Formula, Symmetry, Case, Functional, Remark, Formation energy with Fermi level at valence band top (charge +2) [eV]
Ba2MgGe2O7, P-421m, "V on Mg's site, in the growth that favours it most", ML-r2SCAN with HSE06 band edges, further charges may be stable, -5.21
BaSnN2, P4/nmm, "Ba vacancy, in the growth that favours it most", ML-r2SCAN with HSE06 band edges, further charges may be stable, 3.36
tetragonal Zn₂Be₇S₈, P-4m2, "substitutional Fe on the Be site, in the growth environment that most promotes this defect", ML-r2SCAN with HSE06 band edges, further charges may be stable, 0.49
orthorhombic PrGaO₃, -, "Pr self-interstitial, in the growth environment that most promotes this defect", ML-r2SCAN with HSE06 band edges, further charges may be stable, 2.23